All values below are estimates from a machine-learned model of what the named method would give, not calculations or measurements. Some random noise has been added.

In this work, the energy of segregation (dopant at the optimal interface site minus dopant in the semiconductor) for one C atom in an interstitial position at an interface site in the PtIn2 (relaxed from COD 9009697)/Si(111) stack (remark: an idealized interface) at the ML-r2SCAN level is -1.67 eV.
Using ML-HSE06, we find that the neutral-pair binding energy (positive when the pair is more stable than its separate neutral parts) for a defect pair in CdTe with As on the Te sublattice next to a single Pd atom replacing Cd is 0.9 eV.
Within ML-HSE06, the pairwise binding energy for the nearest-neighbour pair of one Mn atom in an interstitial position and a single Ta atom replacing Si in Si (Fd-3m) (remark: all defects neutral) comes to 1.83 eV.
Going by ML-r2SCAN, the best-site segregation energy (interface minus semiconductor interior) for S on the Ge sublattice at the interface of Mo2N on Ge(001) (remark: an idealized interface) should be -1.70 eV.
The ML-HSE06 data give the pairwise binding energy for an interstitial Ru atom as a nearest neighbour of the Nb interstitial in Si (remark: all defects neutral) as 0.9 eV.
